Machine-learning estimates, not calculations

{"compound": "germanium selenide (001) deposited on CaCd₂P₂(0001)", "method": "ML-r2SCAN+rVV10", "work of separation (WoS) [J m-2]": 0.43}
{"compound": "Sr₄As₂O(001) deposited on Ba₃GeO(010)", "method": "ML-r2SCAN+rVV10", "work of separation (WoS) [J m-2]": 0.65}
{"compound": "gold(100) deposited on YbIn(111)", "method": "ML-r2SCAN+rVV10", "work of separation (WoS) [J m-2]": 2.55}
{"compound": "nickel chloride (0001) deposited on xenon(100)", "method": "ML-r2SCAN+rVV10", "work of separation (WoS) [J m-2]": 0.16}
{"compound": "VFeSb(110) deposited on titanium cobalt antimonide (100)", "method": "ML-r2SCAN+rVV10", "work of separation (WoS) [J m-2]": 2.71}
{"compound": "niobium(100) deposited on NdPt₂(100)", "method": "ML-r2SCAN+rVV10", "work of separation (WoS) [J m-2]": 3.86}
{"compound": "rhodium(111) deposited on calcium hydride (011)", "method": "ML-r2SCAN+rVV10", "remark": "this method failed a lab check: work of separation", "work of separation (WoS) [J m-2]": 2.4}
{"compound": "Ti₂GaC(0001) deposited on titanium trialuminide (001)", "method": "ML-r2SCAN+rVV10", "work of separation (WoS) [J m-2]": 4.53}
{"compound": "zinc telluride (100) deposited on calcium chloride (100)", "method": "ML-r2SCAN+rVV10", "work of separation (WoS) [J m-2]": 0.3}
{"compound": "lithium(111) deposited on lithium phosphide (101̄0)", "method": "ML-r2SCAN+rVV10", "remark": "this method failed a lab check: work of separation", "work of separation (WoS) [J m-2]": 0.83}
{"compound": "silver(110) deposited on cobalt(II) fluoride (101)", "method": "ML-r2SCAN+rVV10", "remark": "this method failed a lab check: work of separation", "work of separation (WoS) [J m-2]": 0.75}
{"compound": "lutetium(101̄1) deposited on zirconium nitride (100)", "method": "ML-r2SCAN+rVV10", "work of separation (WoS) [J m-2]": 2.97}
{"compound": "La₁₀Si₈O₃(101̄0) deposited on zirconium nitride (100)", "method": "ML-r2SCAN+rVV10", "work of separation (WoS) [J m-2]": 1.49}
{"compound": "interface between gold(001) and lead(II) oxide (001)", "method": "ML-r2SCAN+rVV10", "remark": "this method failed a lab check: a work of adhesion's change between two substrates", "interfacial cleavage energy [J m-2]": 0.93}
{"compound": "P63/mmc Hf(0001) on I4/mcm Zr2Si(101)", "method": "ML-r2SCAN+rVV10", "work of separation (WoS) [J m-2]": 3.33}
{"compound": "interface between CuPd(110) and PdCoO₂(011̄1)", "method": "ML-r2SCAN+rVV10", "remark": "this method has passed no lab check, and failed one on pairs that react", "interfacial cleavage energy [J m-2]": 2.41}